Properties predicted by machine learning for real and hypothetical materials.

[ML-r2SCAN+rVV10 with HSE06 band edges] Re(0001)/ZnF2(110) (rutile structure): E_c − E_F at the interface = 1.77 eV
[ML-r2SCAN+rVV10 with HSE06 band edges] Rh(001)/ZrSiO4(100) (zircon structure): E_c − E_F at the interface = 2.47 eV
[ML-r2SCAN+rVV10 with HSE06 band edges] Ir(111) on K-ended KMgF3(001) (cubic perovskite structure): E_c − E_F at the interface = 6.16 eV
[ML-r2SCAN+rVV10 with HSE06 band edges] Cu(111)/Si3N4(10−10) (β-silicon nitride structure): E_c − E_F at the interface = 3.70 eV
[ML-r2SCAN+rVV10 with HSE06 band edges] Ti(0001) on Na2O(111) (antifluorite structure): E_c − E_F at the interface = 2.09 eV
[ML-r2SCAN+rVV10 with HSE06 band edges] V(110) on CaMoO4(112) (scheelite structure): E_c − E_F at the interface = 0.60 eV
[ML-r2SCAN+rVV10 with HSE06 band edges] CuAu(101) on YVO4(100) (zircon structure): E_c − E_F at the interface = 0.49 eV
[ML-r2SCAN+rVV10 with HSE06 band edges] Zn(0001) on ZnWO4(010) (wolframite structure): E_c − E_F at the interface = 0.51 eV
[ML-r2SCAN+rVV10 with HSE06 band edges] Al(001)/LaAlO3(10−14) (rhombohedral perovskite structure): E_c − E_F at the interface = 1.03 eV
[ML-r2SCAN+rVV10 with HSE06 band edges] V(110)/SiO2(111) (α-cristobalite structure): E_c − E_F at the interface = 3.70 eV
[ML-r2SCAN+rVV10 with HSE06 band edges] Pb(111)/Bi2O3(010) (bismite structure): E_c − E_F at the interface = 1.12 eV
[ML-r2SCAN+rVV10 with HSE06 band edges] RuAl(110)/Ga2O3(0001) (corundum structure): E_c − E_F at the interface = 1.34 eV